These calculated values have been blurred a little, so none is exact

A missing Al atom beside Si in place of one Al atom in wurtzite AlN was studied in approximate HSE06, where its E_C − ε(0/-1) equals 3.18 eV.